Provenance: each value below was estimated by a machine-learned model emulating the named method, and none was calculated or measured. Some random noise has been added.

Note on a film of Bi(0001) on fluorite-type CoSi2(110) with Cr at 5.0 atoms per nm² at the interface (remark: this method has passed no lab check, and failed one on pairs that react): relaxed adhesion energy (work per area to split the interface, minimized over which surface keeps the impurity) with ML-r2SCAN+rVV10 is 1.46 J/m².
In this work, the interfacial work of separation (both surfaces relaxed, impurity retained by the one that binds it more strongly) for the Au(001)-on-B-ended aluminium diboride-type NbB2(0001) interface carrying B at an areal density of 6.0 nm^-2 (remark: this method has passed no lab check, and failed one on pairs that react) at the ML-r2SCAN+rVV10 level is 2.45 J/m2.
If you need the work of adhesion (energy per area to part the interface into relaxed surfaces, leaving the impurity where the energy is lower) for the Pd(001)/YTaO4(010) (M′-fergusonite structure) interface after the addition of O at a dose of 1.1e15 cm^-2 (remark: this method failed a lab check: a work of adhesion's change between two substrates), ML-r2SCAN+rVV10 gives 0.4 J/m2.
Based on ML-r2SCAN+rVV10, the relaxed film-substrate work of separation for the Ga(010)/CrB-type TaB(111) boundary decorated with 1.2e15 atoms/cm² of Cr (remark: this method has passed no lab check, and failed one on pairs that react) is estimated at 4.3 J/m2.
Our ML-r2SCAN+rVV10 estimate of the relaxed work of separation (cost per unit area of detaching the film, with the impurity on the more favourable face) for a layer of Cr(110) on a substrate of FeB-type TiB(101) with 2.9 atoms of C per square nanometre sandwiched between them (remark: this method has passed no lab check, and failed one on pairs that react) is about 3.6 J/m².
Method: ML-r2SCAN; property: interfacial work of separation; structure: the Sr(001)/BaO-ended cubic perovskite-type BaZrO3(001) interface with 0.75 ML of Mn (remark: not checked against measurements); value: about 0.56 J/m2.
Modelling the Nb(110)/polar orthorhombic hafnia-type ZrO2(210) interface with 5.2 atoms/nm² of F (remark: not checked against measurements) with ML-r2SCAN, one finds that the relaxed separation work is about 1.2 J/m².
The short answer is that the ML-r2SCAN+rVV10 work of adhesion (energy per area to part the interface into relaxed surfaces, leaving the impurity where the energy is lower) for Au(001) deposited over H at 12.2 atoms per nm² on α-cristobalite-type SiO2(101) (remark: this method failed a lab check: a work of adhesion's change between two substrates) is 0.44 J/m².
In the ML-r2SCAN description of Y2O3(110) (bixbyite structure) covered first with Cl impurities at 1.3e15 cm⁻² and then with Co(0001) (remark: not checked against measurements), the relaxed film-substrate work of separation is 0.4 J/m².
For TaN-ended TaN(11-21) (ε-TaN structure) coated with Ni(111), with a sheet density of 6.7e14 O atoms per cm² at the boundary (remark: this method has passed no lab check, and failed one on pairs that react), the interfacial work of separation (both surfaces relaxed, impurity retained by the one that binds it more strongly) expected from ML-r2SCAN+rVV10 is 1.3 J/m².
